{"formula": "Fe4WTi5", "sg": "#123", "xc": "ML-r²SCAN", "smallest intraband plasma frequency [eV]": 2.60}
{"formula": "Re2Cs4O9", "sg": "#4", "xc": "ML-r²SCAN", "∂Eg/∂p [meV/GPa]": 16}